Within ML-HSE06, ZnNa2C4 (C2/m, No. 12) is found to have a static ε_r of 8.1.